ML-r2SCAN predicts that the (112) surface plane of Ca$_{3}$Se [Cmcm, #63] has a surface energy of 0.51 J/m².
ML-r2SCAN and HSE06 gives Au$_{2}$O$_{2}$F$_{3}$ [C2/c, #15] a static permittivity of 6.6.
ML-HSE06 gives Sn at the Ga position (Sn$_\text{Ga}$) in GaMg$_{2}$NaS$_{4}$ [I$\bar{4}$2m, #121] (remark: further charges may be stable) a transition level above valence band (0/-1) of 3.04 eV.
an ML model of a dielectric-dependent hybrid + spin-orbit coupling gives the junction between Sr$_{x}$Ca$_{1-x}$SnO$_{3}$ (x = 0.5) and KTa$_{x}$Sb$_{1-x}$O$_{3}$ (x = 0.5) (substrate: NdScO$_{3}$(001)) (remark: this method failed a lab check) an electron barrier from the first layer into the second of 0.47 eV.
ML-r2SCAN predicts that Sr2MgRh3As4 [P-4m2] has an estimated band gap of 0.00 eV.
ML-r2SCAN+rVV10 predicts that amorphous Si85Y9B6 oxide (remark: a learned potential made the glass) has a formation energy of -3.01 eV/atom.
ML-G0W0 with spin-orbit coupling predicts that C11H17NO [C2] has an estimated band gap of 6.94 eV.
ML-r2SCAN gives BiFrSe$_{2}$ [Fmm2, #42] (temperature: 300 K) an isotopically pure lattice thermal conductivity of 0.45 W/(m K).
ML-r2SCAN+rVV10 predicts that a Pnma PbBr$_{2}$(100)/P$\bar{3}$m1 Cs$_{2}$PtC$_{2}$(10$\bar{1}$0) stack (remark: this method failed a lab check) has a work of separation of 0.27 J/m².
ML-LDA predicts that KSeS [P$\bar{1}$, #2] has a shear modulus of 7.4 GPa.
ML-r2SCAN with HSE06 band edges predicts that Si(111) contacted by Sc$_{5}$Si$_{3}$, with Ge segregation (remark: this method failed a lab check) has an electron barrier of 0.21 eV.
ML-r2SCAN gives Ga$_{6}$Ca$_{5}$O$_{14}$ [Cmc2$_{1}$, #36] a static permittivity of 10.4.